Estimates for ideal, clean interfaces

With estimated r²SCAN+rVV10, we obtain for the PdSi(111) (Pnma)/Y₄C₅(010) (Pbam) interface a separation work of 3.24 J m-2.
With estimated r²SCAN+rVV10, we obtain for the ScB₂(10-11) (P6/mmm)/CaCl₂(110) (Pnnm) interface (remark: this method failed a lab check: work of separation) a separation work of 0.71 J m-2.
Calculations on the SiTe₂(0001) (P-3m1)/Ba₅Nb₄O₁₅(0001) (P-3m1) interface with estimated r²SCAN+rVV10 (remark: this method failed a lab check: work of separation) yield a separation work of 0.37 J m-2.
With estimated r²SCAN+rVV10, we obtain for Ti₂N(111) covered by Re(0001) (remark: this method has passed no lab check, and failed one on pairs that react) an ideal work of separation (W_sep) of 3.95 J m-2.